According to ML-r2SCAN, Ni₃Ir₂Zr₃ (P-62m) has a largest principal value of ωp of 4.28 eV.
According to ML-r2SCAN, Cu10Ir2RhAu5 (Pc) has a largest principal value of ωp of 4.87 eV.
According to ML-r2SCAN, Rh₂Ni₂TiHf₂As₄ (Pm) has a largest principal value of ωp of 2.28 eV.
At the ML-r2SCAN level, ZnMoSb (I4mm) shows a largest principal value of ωp of 3.92 eV.
At the ML-r2SCAN+rVV10 level, SnCu₂Te₃ (Cc) shows a largest principal value of ωp of 0.69 eV.
At the ML-r2SCAN level, In₈V₉Sc₄Hf₃C₈ (P3m1) shows a largest principal value of ωp of 2.89 eV.
According to ML-r2SCAN+rVV10, NbAs (P4/nmm) has a largest principal value of ωp of 4.25 eV.
According to ML-r2SCAN, Ir₃Sc₂Ru (P4/mmm) has a largest principal value of ωp of 6.18 eV.
According to ML-r2SCAN, Al₄Ga₄Zn (I4/mmm) has a largest principal value of ωp of 10.14 eV.
According to ML-r2SCAN+rVV10, Sn₆CuLa₁₂As₁₀P₃ (P3m1) has a largest principal value of ωp of 2.41 eV.
At the ML-r2SCAN level, Zn₂MoAg (C2/c) shows a largest principal value of ωp of 4.79 eV.
According to ML-r2SCAN, YCo4Si2 (Cmmm) has a largest principal value of ωp of 4.51 eV.
At the ML-r2SCAN level, Pd₂Co (Pmna) shows a largest principal value of ωp of 6.18 eV.
According to ML-r2SCAN, Zn₆RhCa₂ (P-3m1) has a largest principal value of ωp of 4.86 eV.
At the ML-r2SCAN level, Rh₂Pt₆Cd₈Al₆Sr₃ (Pmmn) shows a largest principal value of ωp of 4.76 eV.
At the ML-r2SCAN level, Ga₂ZnPd₂Cu (P-3m1) shows a largest principal value of ωp of 8.08 eV.
According to ML-r2SCAN, CuMnGdP₂ (I-4m2) has a largest principal value of ωp of 2.12 eV.
At the ML-r2SCAN level, FeCaSi₃ (I4mm) shows a largest principal value of ωp of 3.38 eV.
At the ML-r2SCAN level, Ni₄Ge₅As₅Pd₆ (P2/m) shows a largest principal value of ωp of 4.54 eV.
According to ML-r2SCAN, Pt₂GaCa₃Si₃ (P-62m) has a largest principal value of ωp of 4.47 eV.
At the ML-r2SCAN level, Cr₅Y₄As₂S₄O₂ (P4mm) shows a largest principal value of ωp of 2.64 eV.
According to ML-r2SCAN+rVV10, K₄AsP₂ (P-4) has a largest principal value of ωp of 1.29 eV.
At the ML-r2SCAN level, AlFeCo₆HPt₂ (R3) shows a largest principal value of ωp of 4.19 eV.
According to ML-r2SCAN, Pd₃Ba₂Si₅ (P-4m2) has a largest principal value of ωp of 4.32 eV.
At the ML-r2SCAN+rVV10 level, ZnY₅Se₄ (I4/mmm) shows a largest principal value of ωp of 3.46 eV.
According to ML-r2SCAN, MoLaN₃ (P4mm) has a largest principal value of ωp of 1.82 eV.
At the ML-r2SCAN level, IrRuEr (Imma) shows a largest principal value of ωp of 4.61 eV.
At the ML-r2SCAN level, Rh₄PtSn₃Ag₈ScY₂ (P-4m2) shows a largest principal value of ωp of 4.20 eV.
According to ML-r2SCAN, Sr2Rh2Au3 (C2/m) has a largest principal value of ωp of 3.51 eV.
At the ML-r2SCAN level, Cu₆Co₁₃Y₄LaSr₂ (P4/mmm) shows a largest principal value of ωp of 3.11 eV.
According to ML-r2SCAN, Au₃Sn₂Pd₆ (P-1) has a largest principal value of ωp of 5.67 eV.
According to ML-r2SCAN, PdFeMn₂ (I-4m2) has a largest principal value of ωp of 4.48 eV.